Estimated by a model fitted to DFT

baddeleyite-type HfO2, Ag_Hf-V_Hf complex
functional: ML-predicted HSE06
charge-conserving binding energy for Ag_Hf(-3) + v_Hf(-4) → Ag_Hf–v_Hf(-7): -1.51 eV